Calculated results with some random noise added

| Crystal | Space group | Case | Functional | Remark | Result |
|---|---|---|---|---|---|
| 4H-carborundum | - | B_Si-F_C complex | approximate hybrid DFT (HSE06) | - | E_bind (B_Si⁻¹ + F_C⁺¹ ⇌ (B_Si-F_C)⁰, positive means attraction) 1.4 eV |
| bixbyite In2O3 | Ia-3 | N on O's site next to Ti on In's site | approximate hybrid DFT (HSE06) | N_O–Ti_In(+5) may not be converged | E_CBM - E(+5/+3) 2.23 eV |
| magnesium monoxide (MgO) | - | As_i diffusion, q = -1 | approximate DFT (r2SCAN) | - | barrier to long-range migration in three dimensions 0.86 eV |
| ordered Hf0.5Zr0.5O2 | Pc, monoclinic | La_Zr-N_O complex, long-range-ordered alloy | approximate hybrid DFT (HSE06) | - | E_bind (La_Zr⁻¹ + N_O⁺² ⇌ (La_Zr-N_O)⁺¹, positive means attraction) 0.76 eV |
| hexagonal lanthanum sesquioxide | - | Si_La-Sr_La complex | approximate hybrid DFT (HSE06) | - | E_bind (Si_La⁺¹ + Sr_La⁰ ⇌ (Si_La-Sr_La)⁺¹, positive means attraction) 0.56 eV |
| tungstenite (tungsten(IV) sulfide) | P63/mmc, hexagonal | N_S-V_S complex | approximate hybrid DFT (HSE06) | - | E_bind (N_S⁻¹ + V_S⁰ ⇌ (N_S-V_S)⁻¹, positive means attraction) -0.03 eV |
| gallium mononitride (GaN) | - | P_N-N_i complex | approximate hybrid DFT (HSE06) | - | E_CBM - E(+1/0) 0.92 eV |
| m-zirconium(IV) oxide | - | Nb_Zr-Sr_Zr complex | approximate hybrid DFT (HSE06) | - | E(−2/−3) - E_VBM 5.59 eV |
| zinc monoxide (ZnO) | - | Al_Zn-In_Zn complex | approximate hybrid DFT (HSE06) | - | E_bind (EF = Ev + Eg/2, positive means attraction) -0.57 eV |
| cubic yttrium sesquioxide | Ia-3, cubic | Ge_Y-N_O complex | approximate hybrid DFT (HSE06) | - | E_bind (neutral pair from neutral constituents, positive means attraction) 2.91 eV |
| carbon (C) | Fd-3m, cubic | Al_C-As_C complex | approximate hybrid DFT (HSE06) | - | E(+2/+1) - E_VBM 0.16 eV |
| platinum (Pt) | - | diffusion of the Si_Pt-V_Pt complex | approximate DFT (r2SCAN) | The final single points moved r2SCAN's barrier by -0.10 eV, so it depends on the k-points, or on which electronic state a run finds | barrier to long-range migration in three dimensions 0.45 eV |